Estimated by a model fitted to DFT

surrogate DFT-HSE06 predicts that the tantalum-tungsten pair (Ta_In–W_In) in bixbyite In2O3 has a pair binding energy for Ta_In[+2] + W_In[+3] → (Ta_In–W_In)[+5] (energy cost of separating the pair) of -1.73 eV.

ML-estimated DFT-HSE06 predicts that Ba on Zr's site next to Ca on Zr's site in monoclinic ZrO2 (space group P21/c) (remark: shallow levels aren't counted) has a trap level Et − Ev (-4/-2) of 2.27 eV.

surrogate DFT-HSE06 predicts that migration of the tungsten interstitial in SnO2 (space group P42/mnm) (rutile, q = +2) has a migration barrier of 1.53 eV.

surrogate DFT-HSE06 gives the potassium-beryllium pair (K_Si–Be_i) in quartz (SiO2) (space group P3221) a pair binding energy for K_Si[-1] + Be_i[+2] → (K_Si–Be_i)[+1] (energy cost of separating the pair) of 4.34 eV.